Output of a DFT surrogate for real and hypothetical materials (not first-principles results).

Within ML-DFT-r2SCAN, SrCdS2 in #4 (remark: without LO-TO splitting) is found to have a highest phonon wavenumber at q = 0 (without LO–TO splitting) of 310 cm⁻¹.
Within ML-DFT-r2SCAN, RhSb in #194 (remark: without LO-TO splitting) is found to have a highest phonon wavenumber at q = 0 (without LO–TO splitting) of 212 cm⁻¹.
Within ML-r²SCAN+rVV10, Ca2CdBaTe4 in #10 (remark: without LO-TO splitting) is found to have a highest phonon wavenumber at q = 0 (without LO–TO splitting) of 195 cm⁻¹.
FeAlV2O8 in P-1 was studied in ML-r²SCAN+U (remark: without LO-TO splitting), where its highest phonon wavenumber at q = 0 (without LO–TO splitting) equals 955 cm⁻¹.
In2SrAs2 in #194 was studied in ML-r²SCAN+rVV10 (remark: without LO-TO splitting), where its highest phonon wavenumber at q = 0 (without LO–TO splitting) equals 208 cm⁻¹.
Within ML-r²SCAN+U, AlCrMoO6 in P42nm (remark: without LO-TO splitting) is found to have a highest phonon wavenumber at q = 0 (without LO–TO splitting) of 844 cm⁻¹.
BaGeTeO6 in #141 was studied in ML-DFT-r2SCAN (remark: without LO-TO splitting), where its highest phonon wavenumber at q = 0 (without LO–TO splitting) equals 754 cm⁻¹.
PSrMnSbAs in #36 was studied in ML-r²SCAN+rVV10 (remark: without LO-TO splitting), where its highest phonon wavenumber at q = 0 (without LO–TO splitting) equals 348 cm⁻¹.
PdCaP2O7 in #74 was studied in ML-DFT-r2SCAN (remark: without LO-TO splitting), where its highest phonon wavenumber at q = 0 (without LO–TO splitting) equals 1210 cm⁻¹.
Within ML-DFT-r2SCAN, LiBSe2O8 in P2/c (remark: without LO-TO splitting) is found to have a highest phonon wavenumber at q = 0 (without LO–TO splitting) of 1143 cm⁻¹.
CrLi4GeO6 in #5 was studied in ML-r²SCAN+U (remark: without LO-TO splitting), where its highest phonon wavenumber at q = 0 (without LO–TO splitting) equals 681 cm⁻¹.
LaKSiSe4 in #2 was studied in ML-r²SCAN+rVV10 (remark: without LO-TO splitting), where its highest phonon wavenumber at q = 0 (without LO–TO splitting) equals 455 cm⁻¹.
Ga6Sr5O14 in #14 was studied in ML-DFT-HSE06 (remark: without LO-TO splitting), where its highest phonon wavenumber at q = 0 (without LO–TO splitting) equals 776 cm⁻¹.
Within ML-DFT-r2SCAN, HfSr3O5 in #140 (remark: without LO-TO splitting) is found to have a highest phonon wavenumber at q = 0 (without LO–TO splitting) of 777 cm⁻¹.
fresnoite-type V3Tl2O8 was studied in ML-r²SCAN+U (remark: without LO-TO splitting), where its highest phonon wavenumber at q = 0 (without LO–TO splitting) equals 1001 cm⁻¹.
Mo3OsSc17O36 in #1 was studied in ML-DFT-r2SCAN (remark: without LO-TO splitting), where its highest phonon wavenumber at q = 0 (without LO–TO splitting) equals 795 cm⁻¹.